These calculated values have been blurred a little, so none is exact.

The entry for a Σ3 twist (110) grain boundary in Mo with S for its roomy atom records the approximate r²SCAN segregation energy per defect as about -0.95 eV.
For vacancy-assisted diffusion of substitutional Mo on Cu sites in Cu (Fm$\bar{3}$m, fcc), the approximate r²SCAN vacancy formation energy E$_{f}$ is 1.2 eV.
Approximate HSE | a Se–C defect pair (SeS–CS) in molybdenite (MoS$_{2}$) (P6$_{3}$/mmc) | E$_{b}$ (> 0 is attractive) for neutral defects | about 0.2 eV
Within the approximate r²SCAN approximation, the (1−/1+) level relative to the valence band maximum for an O–H defect pair (O$_\text{i}$–H$_\text{i}$) in cubic Y$_{2}$O$_{3}$ (Ia$\bar{3}$) takes the value 0.96 eV.
The short answer is that the approximate PBE0 (2−/1−) level relative to the valence band maximum for a vacancy–B defect pair (VN–BN) in hexagonal BN (remark: B_N–v_N(-1) has rearranged away from the named sites; B_N–v_N(-2) has rearranged away from the named sites) is about 5.00 eV.
Density functional theory with approximate HSE puts the E$_{b}$ (> 0 is attractive) for neutral defects for a vacancy–Al defect pair (VIn–AlZn) in InGaZnO$_{4}$ (P2/m, ordered alloy structure) (remark: Al_Zn–v_In(0) can rearrange into a lower defect; Al_Zn–v_In can rearrange into a lower defect; the host may rearrange around v_In(0)) at about 2.06 eV.
For a vertical HfSeS/MoSSe heterostructure of monolayers, the approximate r2SCAN+rVV10 with HSE06 band edges conduction band offset E$_{c}$(HfSeS) − E$_{c}$(MoSSe) is -0.96 eV.
Question: For a vacancy–vacancy defect pair (VSi–VN) in β-Si$_{3}$N$_{4}$ (P6$_{3}$/m), what is the metastable (3−/2−) level's depth below the conduction band minimum in approximate HSE? Answer: about 3.03 eV.
If you need the conduction band offset E$_{c}$(GaAs) − E$_{c}$(Ge) for the GaAs/Ge(001) heterointerface, approximate HSE gives about -0.18 eV.
Applied to a substitutional B impurity (Ga or In site) at the In$_{0.25}$Ga$_{0.75}$N/GaN(0001) interface (sheet concentration of 2.85×10¹⁴ atoms/cm²), approximate HSE gives the segregation energy E$_{seg}$ from the In$_{0.25}$Ga$_{0.75}$N interior as about -0.05 eV.
Within approximate r2SCAN+rVV10 with HSE06 band edges, the conduction band offset E$_{c}$(SnSe$_{2}$) − E$_{c}$(MoSe$_{2}$) for SnSe2 on MoSe2 comes to about -1.1 eV.
The value we adopt for the approximate HSE06+SOC valence band offset E$_{v}$(Al$_{0.0625}$Ga$_{0.9375}$N) − E$_{v}$(In$_{0.125}$Al$_{0.5}$Ga$_{0.375}$N) of Al0.0625Ga0.9375N/In0.125Al0.5Ga0.375N on GaN(0001) (remark: this method failed a lab check: barrier for holes) is 0.0 eV.
